Surrogate-model predictions for real and hypothetical materials (not simulated directly).

## amorphous silicon-arsenic-antimony-tellurium (9 at.% Si, 3 at.% As, 16 at.% Sb and 72 at.% Te)
an ML model of a learned potential results
mass density ρm: 5.50 g/cm3

## Sr3SNb2O9 (P-3m1)
ML-r²SCAN+U results
estimated electronic band gap: 0.76 eV

## SrLa2Ga2O7 (I4/mmm, No. 139), V_O defect
ML-DD-RSH-CAM results
remark: further charges may be stable
(+/0) level relative to the valence band maximum: 4.63 eV

## InAs1−xPx (x = 0.625)/ZnS1−xTex (x = 0.6875) heterojunction, pseudomorphic on MgSe(001)
ML-HSE06 with spin–orbit coupling results
remark: this method failed a lab check
valence-band edge of InAs0.375P0.625 above that of ZnS0.3125Te0.6875: 0.02 eV